| crystal | symmetry | theory | electronic contribution to the dielectric constant |
|---|---|---|---|
| LuPO₄ | I4₁/amd, tetragonal | ML-r2SCAN | 3.1 |